Neural-network predictions for materials that may not exist (not calculations)

Within ML-r²SCAN+rVV10 with HSE06 band edges, the monoclinic La2SiO5 (10-1)/tetragonal ZnIn2Se4 (100) interface is found to have a valence offset (film less substrate) of -0.9 eV.
Within ML-r²SCAN+rVV10, the S–In exchange defect in InS [P4/nmm, tetragonal] (charge: 0) is found to have an energy to exchange two nearby atoms of 3.8 eV.